Approximate values: calculated results with some random noise added.

In the case of Nb(100)/single-layer HfSe2 (remark: this method failed a lab check: a barrier's change between two contacts, against spectra), the hole barrier from approximate r²SCAN+rVV10 with HSE06 band edges is 0.8 eV.
For an Y5Si3 contact to Si(111), with Se segregation (remark: this method failed its lab check), approximate r²SCAN with HSE06 band edges gives the hole barrier as about 0.88 eV.
The hole barrier obtained with approximate r²SCAN+rVV10 with HSE06 band edges for Fd-3m TiW(100) [bcc (100)] on Pmc21 ScAlN2(010) [wurtzite (10-10)] (remark: this method failed a lab check: a barrier's change between two metals on one substrate) is about 2.89 eV.
Approximate r²SCAN with HSE06 band edges hole barrier for a ScPd2Ga contact to GaAs(001) (remark: this method failed its lab check): 0.94 eV.
For the hole barrier for P-3m1 Ti2O(10-10) on P63/mmc AgAlO2(10-10) (remark: this method failed a lab check: a barrier's change between two metals on one substrate), the approximate r²SCAN+rVV10 with HSE06 band edges value is 2.72 eV.
The approximate r²SCAN with HSE06 band edges prediction for the hole barrier of an Er3Si5 contact to Si(001), with As segregation (remark: this method failed its lab check; 4f levels left out) is 0.64 eV.
Our approximate r²SCAN with HSE06 band edges estimate of the hole barrier for a ScB2 contact to ZnO(10-10) (remark: this method failed its lab check) is 3.1 eV.
System: P4/nmm TmOI(001) with a Pm-3m HoTl(110) overlayer (remark: this method failed a lab check: a barrier's change between two metals on one substrate; 4f levels left out); functional: approximate r²SCAN+rVV10 with HSE06 band edges; hole barrier: 3.24 eV.
The approximate r²SCAN with HSE06 band edges hole barrier for a VP4 contact to 3C-SiC(110) (remark: this method failed its lab check) is 2.2 eV.
Property: hole barrier; system: a Mo3Si contact to ZnS(001) (remark: this method failed a lab check: a barrier's change between two contacts on one III–V crystal; this method failed a lab check: a barrier's change between two nitrides or other such compounds on Si or Ge); approximate r²SCAN with HSE06 band edges value: about 2.40 eV.
The approximate r²SCAN with HSE06 band edges data give the hole barrier for a Nb3In contact to CdZnTe2(110) (remark: this method failed its lab check) as about 0.72 eV.
Within the approximate r²SCAN+rVV10 with HSE06 band edges approximation, the hole barrier for I-42d AgAlS2(101) with a Fm-3m Th(110) overlayer (remark: this method failed a lab check: a barrier's change between two metals on one substrate) takes the value 3.4 eV.
Note that the approximate r²SCAN with HSE06 band edges hole barrier for a Zr3Ir contact to ZnO(0001) (remark: this method failed its lab check) is 2.93 eV.
Approximate r²SCAN with HSE06 band edges predicts the hole barrier for a crystalline HfZrC2/amorphous HfO2 stack (remark: a learned potential made the glass; doubtful) to be about 3.23 eV.
The approximate r²SCAN with HSE06 band edges result for the hole barrier of a CoSi2 contact to BeTe(110) (remark: this method failed a lab check: a barrier's change between two contacts on one III–V crystal; this method failed a lab check: a barrier's change between two nitrides or other such compounds on Si or Ge) is about 0.63 eV.
With the approximate r²SCAN with HSE06 band edges functional, the hole barrier for an YCo5 contact to AlN(0001) (remark: this method failed its lab check) works out to about 2.47 eV.
Approximate r²SCAN with HSE06 band edges puts the hole barrier for crystalline Hf3TaN4 on amorphous ZrO2 with 2 O/nm² between them (remark: a learned potential made the glass; doubtful) at about 4.58 eV.
